Ce2Mg3Mo7S2O26 (P212121)
functional: ML-r2SCAN+U and HSE06
normal-incidence reflectance below the band gap: 0.096

CaHf2O2N2 (R3c)
functional: ML-DFT-r2SCAN
normal-incidence reflectance below the band gap: 0.168